# Machine-learning estimates for possibly hypothetical materials (not first-principles results)

According to ML-r2SCAN+rVV10, cubic strontium manganite (100) covered by cubic carbon(100) (remark: this method failed a lab check) has a work of separation of 4.2 J/m².
At the ML-DFT (r2SCAN) level, Na3La2BO6 in C2/m shows a mean electron effective mass of 0.6 electron masses.
According to ML-DFT (PBEsol), CoIr3Ga4 in Im-3m has a resistivity at 300 K of 11 μΩ cm.
According to ML-DFT (r2SCAN), Sr2Au7In in P-4m2 has a shear modulus of 13 GPa.
At the ML-DFT (r2SCAN) level, a (01-13)-oriented LaTi2C2 surface in P-3m1 shows a surface energy of 1.4 J/m².
According to ML-DFT (r2SCAN), the (110) surface of YScPdZn in P4mm has a work function of 3.5 eV.
At the ML-DFT (r2SCAN) level, a (2 1 1)-oriented Zr2V6Fe11SiPd8 surface in Pmmn shows a surface energy of 2.1 J/m².
According to ML-DFT (r2SCAN), HfNbAl2 in I4/mmm has a shear modulus of 66 GPa.
At the ML model of the study of adsorption in HSE06+D4 (starting from r2SCAN's structures) level, a (1 1 1)-oriented Ba2ZnMoO6 surface in Fm-3m shows an adsorption energy of OH by HSE06+D4 of 1.1 eV.
At the ML-DFT (r2SCAN) level, Ca3RuNb4O14F in P4bm shows a formation energy of -2.9 eV per atom.
At the ML-r2SCAN+rVV10 level, V2PrC(0001) (P6_3/mmc) covered by cubic holmium arsenide (100) (remark: this method failed a lab check) shows a work of separation of 2.2 J/m².
At the ML-DFT (r2SCAN) level, Sr9CaCl7F13 in P4/nmm shows an electronic permittivity of 2.6.